ML-r2SCAN meta-GGA gives a RePt/Al2O3 stack (remark: a learned potential made the glass) an unrelaxed W_sep of 1.50 J m⁻². ML-r2SCAN+rVV10 with HSE06 band edges predicts that a vacancy on the Ba sublattice in BaCdBiF (space group P4/nmm) (remark: further charges may be stable) has a (0/−) thermodynamic transition level above the valence band edge of 0.00 eV. ML-r2SCAN meta-GGA gives Ta4N5 (space group I4/m) an enthalpy of formation of -1.28 eV/atom. ML-r2SCAN meta-GGA gives Ba3GeO5 (space group P-43m) an electron effective mass of 0.42 mₑ. ML-r2SCAN meta-GGA gives ScTaIr2Bi2 (space group Pmn21) a mh of 0.52 mₑ. ML-r2SCAN meta-GGA gives Gd2ScInNi2Mo (space group P4mm) a plasma frequency ωp of 3.07 eV. ML-r2SCAN meta-GGA predicts that Mn5In7Sn7Rh5 (space group P-42m) has a plasma frequency ωp of 2.87 eV. ML-r2SCAN+rVV10 gives P63/mmc Tc(0001) on R-3c Al2O3(11-23) (remark: this method failed a lab check) a W_sep of 1.84 J m⁻².